Neural-network predictions for known or invented materials.

Calculations on Si0.28125Ge0.71875/Si0.40625Ge0.59375 on Si(001) with ML-HSE06+SOC yield a predicted E<sub>g</sub>(Si<sub>0.40625</sub>Ge<sub>0.59375</sub>) of 0.70 eV.
Calculations on the Ga<sub>0.8125</sub>Al<sub>0.1875</sub>Sb–Al<sub>0.625</sub>In<sub>0.375</sub>Sb heterointerface, pseudomorphic on GaSb(001) with ML-HSE06+SOC yield a predicted E<sub>g</sub>(In<sub>0.375</sub>Al<sub>0.625</sub>Sb) of 1.17 eV.
With ML-HSE06+SOC, we obtain for the In<sub>0.25</sub>Ga<sub>0.75</sub>As<sub>0.6875</sub>Sb<sub>0.3125</sub>–Al<sub>0.625</sub>In<sub>0.375</sub>As heterointerface, pseudomorphic on InP(001) a predicted E<sub>g</sub>(In<sub>0.375</sub>Al<sub>0.625</sub>As) of 1.61 eV.
With ML-HSE06+SOC, we obtain for the Ge<sub>0.90625</sub>Si<sub>0.09375</sub>–Al<sub>0.3125</sub>In<sub>0.6875</sub>P heterointerface, pseudomorphic on GaAs(001) a predicted E<sub>g</sub>(In<sub>0.6875</sub>Al<sub>0.3125</sub>P) of 2.10 eV.
With ML-HSE06+SOC, we obtain for Ge0.875Sn0.125/Si0.21875Ge0.78125 on GaAs(001) a predicted E<sub>g</sub>(Si<sub>0.21875</sub>Ge<sub>0.78125</sub>) of 0.89 eV.
Calculations on CdTe/Hg0.375Cd0.625S0.3125Te0.6875 on CdTe(110) with ML-HSE06+SOC yield a predicted E<sub>g</sub>(Hg<sub>0.375</sub>Cd<sub>0.625</sub>S<sub>0.3125</sub>Te<sub>0.6875</sub>) of 0.388 eV.
Calculations on AlAs0.3125P0.6875/In0.0625Al0.1875Ga0.75As0.75P0.25 on In0.625Al0.375As(001) with ML-HSE06+SOC yield a predicted E<sub>g</sub>(In<sub>0.0625</sub>Al<sub>0.1875</sub>Ga<sub>0.75</sub>As<sub>0.75</sub>P<sub>0.25</sub>) of 0.89 eV.
Calculations on the InAs–In<sub>0.875</sub>Al<sub>0.125</sub>As<sub>0.75</sub>Sb<sub>0.25</sub> heterointerface, pseudomorphic on InAs(001) with ML-HSE06+SOC yield a predicted E<sub>g</sub>(In<sub>0.875</sub>Al<sub>0.125</sub>As<sub>0.75</sub>Sb<sub>0.25</sub>) of 0.283 eV.
With ML-HSE06+SOC, we obtain for Al0.0625Ga0.9375Sb/Al0.125Ga0.875As0.3125Sb0.6875 on GaSb(001) a predicted E<sub>g</sub>(Al<sub>0.125</sub>Ga<sub>0.875</sub>As<sub>0.3125</sub>Sb<sub>0.6875</sub>) of 0.459 eV.
With ML-HSE06+SOC, we obtain for the Al<sub>0.1875</sub>In<sub>0.8125</sub>P–Ge<sub>0.96875</sub>Si<sub>0.03125</sub> heterointerface, pseudomorphic on InP<sub>0.875</sub>Sb<sub>0.125</sub>(001) a predicted E<sub>g</sub>(Si<sub>0.03125</sub>Ge<sub>0.96875</sub>) of 0.233 eV.
Calculations on In0.0625Ga0.9375P0.75Sb0.25/ZnSe0.75Te0.25 on GaAs(110) with ML-HSE06+SOC yield a predicted E<sub>g</sub>(ZnSe<sub>0.75</sub>Te<sub>0.25</sub>) of 1.97 eV.
Calculations on the Al<sub>0.4375</sub>In<sub>0.5625</sub>P–Zn<sub>0.8125</sub>Cd<sub>0.0625</sub>Mg<sub>0.125</sub>Se heterointerface, pseudomorphic on Zn<sub>0.875</sub>Cd<sub>0.125</sub>Se(001) with ML-HSE06+SOC yield a predicted E<sub>g</sub>(Zn<sub>0.8125</sub>Cd<sub>0.0625</sub>Mg<sub>0.125</sub>Se) of 2.32 eV.
Calculations on the In<sub>0.8125</sub>Al<sub>0.1875</sub>As<sub>0.4375</sub>Sb<sub>0.5625</sub>–InSb heterointerface, pseudomorphic on InAs<sub>0.3125</sub>P<sub>0.6875</sub>(110) with ML-HSE06+SOC yield a predicted E<sub>g</sub>(InSb) of 0.106 eV.
Calculations on the Al<sub>0.5</sub>In<sub>0.5</sub>P–In<sub>0.6875</sub>Ga<sub>0.3125</sub>As<sub>0.3125</sub>P<sub>0.6875</sub> heterointerface, pseudomorphic on GaAs(001) with ML-HSE06+SOC yield a predicted E<sub>g</sub>(In<sub>0.6875</sub>Ga<sub>0.3125</sub>As<sub>0.3125</sub>P<sub>0.6875</sub>) of 1.27 eV.
With ML-HSE06+SOC, we obtain for the AlAs–GaP<sub>0.3125</sub>Sb<sub>0.6875</sub> heterointerface, pseudomorphic on Al<sub>0.375</sub>Ga<sub>0.625</sub>P(001) a predicted E<sub>g</sub>(GaSb<sub>0.6875</sub>P<sub>0.3125</sub>) of 0.64 eV.
Calculations on the In<sub>0.0625</sub>Al<sub>0.6875</sub>Ga<sub>0.25</sub>N–Zn<sub>0.9375</sub>Mg<sub>0.0625</sub>O heterointerface, pseudomorphic on In<sub>0.125</sub>Ga<sub>0.875</sub>N(0001) with ML-HSE06+SOC yield a predicted E<sub>g</sub>(Mg<sub>0.0625</sub>Zn<sub>0.9375</sub>O) of 2.73 eV.
Calculations on the GaP<sub>0.3125</sub>As<sub>0.6875</sub>–GaAs heterointerface, pseudomorphic on InP(001) with ML-HSE06+SOC yield a predicted E<sub>g</sub>(GaAs) of 0.68 eV.
With ML-HSE06+SOC, we obtain for the In<sub>0.25</sub>Al<sub>0.125</sub>Ga<sub>0.625</sub>N–In<sub>0.125</sub>Al<sub>0.625</sub>Ga<sub>0.25</sub>N heterointerface, pseudomorphic on AlN(10−10) a predicted E<sub>g</sub>(In<sub>0.125</sub>Al<sub>0.625</sub>Ga<sub>0.25</sub>N) of 3.80 eV.
With ML-HSE06+SOC, we obtain for Ge/Ge0.96875Sn0.03125 on Si0.25Ge0.75(001) a predicted E<sub>g</sub>(Ge<sub>0.96875</sub>Sn<sub>0.03125</sub>) of 0.592 eV.
With ML-HSE06+SOC, we obtain for the AlSb<sub>0.0625</sub>P<sub>0.9375</sub>–In<sub>0.125</sub>Al<sub>0.125</sub>Ga<sub>0.75</sub>P heterointerface, pseudomorphic on InP(001) a predicted E<sub>g</sub>(In<sub>0.125</sub>Al<sub>0.125</sub>Ga<sub>0.75</sub>P) of 1.07 eV.
Calculations on the In<sub>0.3125</sub>Ga<sub>0.6875</sub>As<sub>0.75</sub>P<sub>0.25</sub>–GaP<sub>0.5</sub>As<sub>0.5</sub> heterointerface, pseudomorphic on GaAs(001) with ML-HSE06+SOC yield a predicted E<sub>g</sub>(GaAs<sub>0.5</sub>P<sub>0.5</sub>) of 1.72 eV.
With ML-HSE06+SOC, we obtain for the In<sub>0.0625</sub>Al<sub>0.0625</sub>Ga<sub>0.875</sub>Sb–GaSb heterointerface, pseudomorphic on GaSb(001) a predicted E<sub>g</sub>(GaSb) of 0.585 eV.
With ML-HSE06+SOC, we obtain for Zn0.625Mg0.375S/AlAs0.875P0.125 on GaAs(001) a predicted E<sub>g</sub>(AlAs<sub>0.875</sub>P<sub>0.125</sub>) of 2.00 eV.
Calculations on GaAs/AlAs0.8125Sb0.1875 on InP(001) with ML-HSE06+SOC yield a predicted E<sub>g</sub>(AlAs<sub>0.8125</sub>Sb<sub>0.1875</sub>) of 1.51 eV.
Calculations on the Ga<sub>0.375</sub>In<sub>0.625</sub>As–MgSe heterointerface, pseudomorphic on InP(001) with ML-HSE06+SOC yield a predicted E<sub>g</sub>(MgSe) of 3.50 eV.
Calculations on Al0.625Ga0.375N/In0.125Al0.875N on ZnO(10−10) with ML-HSE06+SOC yield a predicted E<sub>g</sub>(In<sub>0.125</sub>Al<sub>0.875</sub>N) of 4.00 eV.
Calculations on In0.5Al0.5As/Hg0.375Zn0.625S0.5Se0.5 on Al0.3125Ga0.6875P(001) with ML-HSE06+SOC yield a predicted E<sub>g</sub>(Hg<sub>0.375</sub>Zn<sub>0.625</sub>S<sub>0.5</sub>Se<sub>0.5</sub>) of 1.49 eV.
With ML-HSE06+SOC, we obtain for In0.875Ga0.125As/GaAs0.5625Sb0.4375 on GaSb(001) a predicted E<sub>g</sub>(GaAs<sub>0.5625</sub>Sb<sub>0.4375</sub>) of 0.303 eV.
With ML-HSE06+SOC, we obtain for the Ge<sub>0.625</sub>Si<sub>0.375</sub>–GaAs heterointerface, pseudomorphic on GaAs(110) a predicted E<sub>g</sub>(GaAs) of 1.29 eV.
Calculations on the Ga<sub>0.875</sub>In<sub>0.125</sub>As–In<sub>0.5625</sub>Al<sub>0.25</sub>Ga<sub>0.1875</sub>As heterointerface, pseudomorphic on GaAs(001) with ML-HSE06+SOC yield a predicted E<sub>g</sub>(In<sub>0.5625</sub>Al<sub>0.25</sub>Ga<sub>0.1875</sub>As) of 1.07 eV.
With ML-HSE06+SOC, we obtain for the Cd<sub>0.6875</sub>Zn<sub>0.3125</sub>S–Ge heterointerface, pseudomorphic on Ge(001) a predicted E<sub>g</sub>(Ge) of 0.73 eV.
Calculations on the GaP<sub>0.0625</sub>As<sub>0.9375</sub>–InAs heterointerface, pseudomorphic on GaAs(001) with ML-HSE06+SOC yield a predicted E<sub>g</sub>(InAs) of 0.364 eV.